Estimates, from a fitted model

# ML-estimated atomic volume [Å³]; ML-estimated bulk modulus [GPa]; ML-estimated highest Raman-active frequency [meV]
YBrO: 20.2 43 65
Ca₆Y₃ZrTa₃O₂₀: 13.09 150 100
Ti3NiO6: 10.75 170 90
Rb₃GeTe₃: 40.4 14 26
SrMnAs2O7: 13.54 69 120
Rb2MnAsS2F14: 16.07 19 97
nickel arsenide (NiAs₃): 17.59 110 36
Cs₂FeH₂OF₅: 16.52 22 210